Output of a DFT surrogate (not calculations).

[ML-r²SCAN] Y4Rh12Ag (space group Im-3m): plasma frequency ωp = 4.07 eV
[ML-r²SCAN] AsTa3Te3 (space group P6_3/m, hexagonal): plasma frequency ωp = 1.72 eV
[ML-r²SCAN] FePY2 (space group Amm2, orthorhombic): plasma frequency ωp = 1.91 eV
[ML-r²SCAN] Mg17Zn2 (space group R-3m, rhombohedral): plasma frequency ωp = 5.32 eV
[ML-r²SCAN] K4Tc3As3P (space group P63mc): plasma frequency ωp = 1.62 eV
[ML-r²SCAN] LiNb2ZnAu3 (space group C2/m): plasma frequency ωp = 3.88 eV
[ML-r2SCAN+rVV10] Cu2NiTeAuS (space group Immm): plasma frequency ωp = 3.13 eV
[ML-r²SCAN] As4Au2Si2Ti3W (space group P4/mmm, tetragonal): plasma frequency ωp = 3.56 eV